Calculated results with some random noise added

HZO in Pc, V_{O}–V_{Hf} pair, an ordered alloy by approximate hybrid DFT (HSE06) (remark: the host may rearrange around v_Hf–v_O(0); v_Hf(0) can rearrange into a lower defect; the host may rearrange around v_Hf(0); v_Hf can rearrange into a lower defect) -> Eb (neutral pair from neutral constituents, isolated defects minus complex) 6.39 eV
4H-silicon carbide, Mg_{Si}–Mg_{Si} pair by approximate hybrid DFT (HSE06) (remark: Mg_Si–Mg_Si can rearrange into a lower defect) -> Eb ((Mg_{Si}–Mg_{Si})′ from Mg_{Si}′ + Mg_{Si}×, isolated defects minus complex) 0.14 eV
zircon-type hafnium silicate, H_{i}–Ti_{Hf} pair by approximate hybrid DFT (HSE06) -> transition level ε(2−/3−) measured from the VBM 6.91 eV
sinoite (disilicon dinitride oxide), V_{O} by approximate hybrid DFT (HSE06) -> transition level ε(0/−) measured from the VBM 5.49 eV
monoclinic hafnium oxide, Cu_{i}–Si_{Hf} pair by approximate hybrid DFT (HSE06) -> transition level ε(3+/2+) measured from the VBM 0.86 eV
silicon, Zn_{Si}–Sb_{Si} pair by approximate hybrid DFT (HSE06) -> Eb (neutral pair from neutral constituents, isolated defects minus complex) 1.21 eV
alpha-Al2O3 in R-3c, N on O's site next to a vacancy of O by approximate hybrid DFT (HSE06) -> transition level ε(0/−) measured from the VBM 5.04 eV
anatase titanium dioxide in I41/amd, N_{O}–N_{O} pair by approximate hybrid DFT (HSE06) (remark: the host may rearrange around N_O(+3); a level of N_O–N_O may be missing) -> Eb ((N_{O}–N_{O})•• from N_{O}′ + N_{O}•••, isolated defects minus complex) 3.55 eV
β-Si3N4 in P63/m, Al on Si's site next to Si on N's site by approximate hybrid DFT (HSE06) (remark: Al_Si–Si_N(+4) may not be converged) -> Eb ((Al_{Si}–Si_{N})•••• from Al_{Si}× + Si_{N}•• + 2 h⁺, isolated defects minus complex) 3.27 eV
germanium, migration of the N_{Ge}–V_{Ge} pair, q = -2, unpaired electrons: 1 by approximate DFT (r2SCAN) (remark: The search reached its limit of time before it had tried every likely hop, so a lower path is likelier than usual; r2SCAN's barrier changed by +0.30 eV from the smaller supercell to the larger, so it may not be converged in the cell's size; At the lowest form or the saddle a carrier is only weakly bound, and spreads over much of the supercell) -> migration barrier for 3D percolation 2.2 eV
cubic boron nitride, C_{B} by approximate hybrid DFT (HSE06) -> transition level ε(+/−) measured from the VBM 5.04 eV
zinc selenide, H_{i}–Cl_{Se} pair by approximate hybrid DFT (HSE06) -> Eb (EF at the CBM, isolated defects minus complex) 0.92 eV
molybdenite (molybdenum disulfide) in P63/mmc, V_{S}–P_{S} pair by approximate hybrid DFT (HSE06) -> Eb (EF at the VBM, isolated defects minus complex) 0.43 eV
ZnTe in F-43m, Cu migration by the vacancy mechanism, zinc-blende, on Zn's site, paired with a vacancy of Zn, charge -2, unpaired electrons: 1 by approximate DFT (r2SCAN) (remark: At the lowest form or the saddle a carrier is only weakly bound, and spreads over much of the supercell) -> migration barrier for 3D percolation 1.07 eV
gallium arsenide, Zn_{Ga}–As_{Ga} pair by approximate hybrid DFT (HSE06) -> Eb ((As_{Ga}–Zn_{Ga})′ from As_{Ga}× + Zn_{Ga}′, isolated defects minus complex) 0.21 eV
α-quartz SiO2 in P3221, Ga on Si's site next to Mg on Si's site by approximate hybrid DFT (HSE06) (remark: Ga_Si–Mg_Si(-3) may not be converged) -> Eb (EF at the CBM, isolated defects minus complex) -2.19 eV
cadmium telluride, V_{Te}–As_{Te} pair by approximate hybrid DFT (HSE06) -> Eb (neutral pair from neutral constituents, isolated defects minus complex) 1.15 eV
rutile tin dioxide, Cu_{i} diffusion, q = +1 by approximate DFT (r2SCAN) -> barrier to migration in the [0 0 1] direction 0.01 eV
β-Ga2O3 in C2/m, S on O's site next to a vacancy of O by approximate hybrid DFT (HSE06) -> Eb (neutral pair from neutral constituents, isolated defects minus complex) 0.06 eV
zinc-blende boron arsenide, Hf_{i} diffusion, q = 0 by approximate hybrid DFT (HSE06) -> migration barrier for 3D percolation 2.01 eV
wurtzite GaN in P63mc, C on N's site next to a vacancy of Ga by approximate hybrid DFT (HSE06) (remark: C_N–v_Ga(+4) can rearrange into a lower defect; C_N–v_Ga can rearrange into a lower defect; the host may rearrange around C_N(+3)) -> Eb (EF at the VBM, isolated defects minus complex) 6.36 eV
alpha-quartz GeO2 in P3121, F on O's site next to Si on Ge's site by approximate hybrid DFT (HSE06) (remark: F_O–Si_Ge(-1) has rearranged away from the named sites) -> transition level ε(+/−) measured from the VBM 4.66 eV
wurtzite BeO in P63mc, B on Be's site next to B on Be's site by approximate hybrid DFT (HSE06) -> Eb ((B_{Be}–B_{Be})× from B_{Be}′ + B_{Be}•, isolated defects minus complex) 2.06 eV
tetragonal strontium titanate, Nb_{Ti}–La_{Sr} pair by approximate hybrid DFT (HSE06) (remark: sensitive to the host's soft mode; the perfect host can distort, which the reference lacks) -> Eb ((La_{Sr}–Nb_{Ti})•• from La_{Sr}• + Nb_{Ti}•, isolated defects minus complex) -0.27 eV